# Learned estimates of DFT results for known or invented materials

ML-HSE06 hybrid DFT run on InMg2AgTe4 (space group No. 121) finished: predicted band gap = 2.09 eV
ML-HSE06 hybrid DFT run on Zr2Al2O7 (space group No. 227) finished: predicted band gap = 4.16 eV
ML-HSE06 hybrid DFT run on W7MoTe16 (space group P-6m2) finished: predicted band gap = 1.19 eV
ML-HSE06 hybrid DFT run on AlLaTe3 (space group No. 36) finished: predicted band gap = 1.63 eV